{"compound": "Al0.8125Ga0.1875As0.875Sb0.125/MgSSe (Se fraction 0.8125) on MgSe(001)", "method": "ML-HSE06+SOC", "remark": "this method failed a lab check", "valence band offset (Al0.8125Ga0.1875As0.875Sb0.125 relative to MgS0.1875Se0.8125) [eV]": 1.92}
{"compound": "Al0.625Ga0.375As0.25Sb0.75/AlGaSb (Al fraction 0.3125) on GaSb(001)", "method": "ML-HSE06+SOC", "remark": "this method failed a lab check", "valence band offset (Al0.625Ga0.375As0.25Sb0.75 relative to Al0.3125Ga0.6875Sb) [eV]": -0.21}
{"compound": "InGaAs (In fraction 0.25)/In0.375Al0.5Ga0.125P on GaAs(001)", "method": "ML-HSE06+SOC", "remark": "this method failed a lab check", "valence band offset (In0.25Ga0.75As relative to In0.375Al0.5Ga0.125P) [eV]": 0.84}
{"compound": "In0.5Ga0.5As/Si0.78125Ge0.21875 on Si(110)", "method": "ML-HSE06+SOC", "remark": "this method failed a lab check", "valence band offset (In0.5Ga0.5As relative to Si0.78125Ge0.21875) [eV]": 0.51}
{"compound": "AlGaSb (Al fraction 0.8125)/InAsP (P fraction 0.3125) on AlSb(001)", "method": "ML-HSE06+SOC", "remark": "this method failed a lab check", "valence band offset (Al0.8125Ga0.1875Sb relative to InAs0.6875P0.3125) [eV]": 0.23}
{"compound": "In0.6875Al0.3125As0.8125P0.1875/GaAs on GaAs0.125Sb0.875(001)", "method": "ML-HSE06+SOC", "remark": "this method failed a lab check", "valence band offset (In0.6875Al0.3125As0.8125P0.1875 relative to GaAs) [eV]": -0.42}
{"compound": "AlGaP (Al fraction 0.5)/AlGaP (Al fraction 0.3125) on GaP(001)", "method": "ML-HSE06+SOC", "remark": "this method failed a lab check", "valence band offset (Al0.5Ga0.5P relative to Al0.3125Ga0.6875P) [eV]": -0.11}
{"compound": "In0.375Ga0.625As0.8125Sb0.1875/SiGe (Ge fraction 0.46875) on In0.3125Al0.25Ga0.4375As(110)", "method": "ML-HSE06+SOC", "remark": "this method failed a lab check", "valence band offset (In0.375Ga0.625As0.8125Sb0.1875 relative to Si0.53125Ge0.46875) [eV]": 0.04}
{"compound": "In0.4375Al0.1875Ga0.375As/Al0.875Ga0.125As0.25Sb0.75 on GaAs(110)", "method": "ML-HSE06+SOC", "remark": "this method failed a lab check", "valence band offset (In0.4375Al0.1875Ga0.375As relative to Al0.875Ga0.125As0.25Sb0.75) [eV]": -0.51}
{"compound": "InGaAs (In fraction 0.4375)/In0.125Al0.5625Ga0.3125Sb on In0.9375Ga0.0625P(110)", "method": "ML-HSE06+SOC", "remark": "this method failed a lab check", "valence band offset (In0.4375Ga0.5625As relative to In0.125Al0.5625Ga0.3125Sb) [eV]": -0.75}
{"compound": "GaSb/Hg0.0625Zn0.125Cd0.8125Se on In0.125Al0.875Sb(001)", "method": "ML-HSE06+SOC", "remark": "this method failed a lab check", "valence band offset (GaSb relative to Hg0.0625Zn0.125Cd0.8125Se) [eV]": 1.29}
{"compound": "AlPSb (Sb fraction 0.4375)/GaAs on ZnSe0.8125Te0.1875(110)", "method": "ML-HSE06+SOC", "remark": "this method failed a lab check", "valence band offset (AlP0.5625Sb0.4375 relative to GaAs) [eV]": -0.14}
{"compound": "In0.0625Al0.5625Ga0.375As/Si0.40625Ge0.59375 on In0.625Ga0.375P(110)", "method": "ML-HSE06+SOC", "remark": "this method failed a lab check", "valence band offset (In0.0625Al0.5625Ga0.375As relative to Si0.40625Ge0.59375) [eV]": -0.66}
{"compound": "AlSb/InAlAs (In fraction 0.3125) on InP(001)", "method": "ML-HSE06+SOC", "remark": "this method failed a lab check", "valence band offset (AlSb relative to In0.3125Al0.6875As) [eV]": 0.77}
{"compound": "AlGaSb (Al fraction 0.5625)/In0.3125Al0.6875As0.1875Sb0.8125 on InAs(110)", "method": "ML-HSE06+SOC", "remark": "this method failed a lab check", "valence band offset (Al0.5625Ga0.4375Sb relative to In0.3125Al0.6875As0.1875Sb0.8125) [eV]": 0.09}
{"compound": "In0.0625Al0.9375P/ZnSe on GaAs(001)", "method": "ML-HSE06+SOC", "remark": "this method failed a lab check", "valence band offset (In0.0625Al0.9375P relative to ZnSe) [eV]": 0.10}
{"compound": "InGaAs (In fraction 0.4375)/GaPSb (Sb fraction 0.75) on In0.81Al0.19As(001)", "method": "ML-HSE06+SOC", "remark": "this method failed a lab check", "valence band offset (In0.4375Ga0.5625As relative to GaP0.25Sb0.75) [eV]": -0.35}
{"compound": "GaSb/ZnSe on InAs0.625P0.375(001)", "method": "ML-HSE06+SOC", "remark": "this method failed a lab check", "valence band offset (GaSb relative to ZnSe) [eV]": 1.36}
{"compound": "InGaAs (In fraction 0.5)/In0.5Al0.5As0.3125P0.6875 on GaAs(001)", "method": "ML-HSE06+SOC", "remark": "this method failed a lab check", "valence band offset (In0.5Ga0.5As relative to In0.5Al0.5As0.3125P0.6875) [eV]": 0.69}
{"compound": "GaAs0.9375P0.0625/In0.0625Al0.9375P on AlP0.625Sb0.375(001)", "method": "ML-HSE06+SOC", "remark": "this method failed a lab check", "valence band offset (GaAs0.9375P0.0625 relative to In0.0625Al0.9375P) [eV]": 0.82}
{"compound": "Al0.8125Ga0.1875As0.875Sb0.125/GaAs on Cd0.625Mg0.375S(110)", "method": "ML-HSE06+SOC", "remark": "this method failed a lab check", "valence band offset (Al0.8125Ga0.1875As0.875Sb0.125 relative to GaAs) [eV]": -0.32}
{"compound": "AlGaAs (Al fraction 0.375)/AlGaP (Al fraction 0.125) on GaP(001)", "method": "ML-HSE06+SOC", "remark": "this method failed a lab check", "valence band offset (Al0.375Ga0.625As relative to Al0.125Ga0.875P) [eV]": 0.58}
{"compound": "InGaSb (In fraction 0.3125)/InSb on InAs(001)", "method": "ML-HSE06+SOC", "remark": "this method failed a lab check", "valence band offset (In0.3125Ga0.6875Sb relative to InSb) [eV]": -0.19}
{"compound": "AlAs0.25Sb0.75/InAs0.5P0.5 on InP(001)", "method": "ML-HSE06+SOC", "remark": "this method failed a lab check", "valence band offset (AlAs0.25Sb0.75 relative to InAs0.5P0.5) [eV]": 0.40}